Machine-learning estimates for real and hypothetical materials (not simulated directly):

At the ML-r²SCAN level, Ta3Sn deposited on O-terminated diamond(110) shows an interfacial energy per unit area (γ_int) of -3.17 J m-2.

According to ML-r²SCAN, Zr2Cu deposited on Ga2AsSb(001) has an interfacial energy per unit area (γ_int) of -0.82 J m-2.

At the ML-r²SCAN level, HfW2 deposited on SiGe(110) shows an interfacial energy per unit area (γ_int) of 0.39 J m-2.

According to ML-r²SCAN, YB2 deposited on AlGaN2(000-1) has an interfacial energy per unit area (γ_int) of 0.16 J m-2.

According to ML-r²SCAN, Ta3Sn deposited on 6H-SiC(0001) has an interfacial energy per unit area (γ_int) of 1.58 J m-2.

According to ML-r²SCAN, Nb3Ga2 deposited on 6H-SiC(0001) has an interfacial energy per unit area (γ_int) of 2.23 J m-2.

At the ML-r²SCAN level, BeAu deposited on Si(001) shows an interfacial energy per unit area (γ_int) of 0.89 J m-2.

According to ML-r²SCAN, Pd5B2 on AlGaAs2(001) has an interfacial energy per unit area (γ_int) of 0.58 J m-2.

At the ML-r²SCAN level, YGa2 deposited on CdTe(110) shows an interfacial energy per unit area (γ_int) of 0.19 J m-2.

At the ML-r²SCAN level, WNi4 deposited on Si(111) shows an interfacial energy per unit area (γ_int) of -0.75 J m-2.

At the ML-r²SCAN level, Zr2Rh deposited on CdSe(0001) shows an interfacial energy per unit area (γ_int) of -0.60 J m-2.

According to ML-r²SCAN, MgB2 on AlGaN2(10-10) has an interfacial energy per unit area (γ_int) of 1.26 J m-2.

According to ML-r²SCAN, ZrB12 deposited on SiGe(001) has an interfacial energy per unit area (γ_int) of 1.44 J m-2.

At the ML-r²SCAN level, NiSi2 deposited on GaN(000-1) shows an interfacial energy per unit area (γ_int) of 1.21 J m-2.

According to ML-r²SCAN, VRh3 on CdSe(0001) has an interfacial energy per unit area (γ_int) of 0.95 J m-2.

According to ML-r²SCAN, LaPd5 deposited on ZnS(110) has an interfacial energy per unit area (γ_int) of -0.06 J m-2.

According to ML-r²SCAN, Co2Si deposited on F-terminated diamond(110) has an interfacial energy per unit area (γ_int) of -2.65 J m-2.

According to ML-r²SCAN, Y5Si3 on AlGaN2(000-1) has an interfacial energy per unit area (γ_int) of 0.27 J m-2.

At the ML-r²SCAN level, ZrB12 on InAs(001) shows an interfacial energy per unit area (γ_int) of 1.55 J m-2.

At the ML-r²SCAN level, Ni2In deposited on Ge(001) shows an interfacial energy per unit area (γ_int) of 0.09 J m-2.

According to ML-r²SCAN, ScAg deposited on InGaAs2(001) has an interfacial energy per unit area (γ_int) of -1.02 J m-2.

At the ML-r²SCAN level, Y2C deposited on ZnTe(110) shows an interfacial energy per unit area (γ_int) of -0.96 J m-2.

According to ML-r²SCAN, MgEr deposited on AlAs(001) has an interfacial energy per unit area (γ_int) of -1.02 J m-2.

At the ML-r²SCAN level, YIr deposited on ZnSe(001) shows an interfacial energy per unit area (γ_int) of -0.66 J m-2.

At the ML-r²SCAN level, Sc3CoC4 on CdSe(0001) shows an interfacial energy per unit area (γ_int) of -1.30 J m-2.

According to ML-r²SCAN, Cr3Ge deposited on Ga2AsP(001) has an interfacial energy per unit area (γ_int) of 1.66 J m-2.

At the ML-r²SCAN level, FeNi deposited on GaN(0001) shows an interfacial energy per unit area (γ_int) of 2.80 J m-2.

According to ML-r²SCAN, HfRh3 deposited on CdSe(10-10) has an interfacial energy per unit area (γ_int) of 0.61 J m-2.

According to ML-r²SCAN, La deposited on ZnSe(001) has an interfacial energy per unit area (γ_int) of -4.34 J m-2.

According to ML-r²SCAN, NiGe deposited on α-Ga2O3(0001) has an interfacial energy per unit area (γ_int) of 1.53 J m-2.

According to ML-r²SCAN, YPb3 deposited on Si(110), with interfacial Ga has an interfacial energy per unit area (γ_int) of 0.45 J m-2.

According to ML-r²SCAN, Rh2P deposited on ZnO(10-10) has an interfacial energy per unit area (γ_int) of 1.44 J m-2.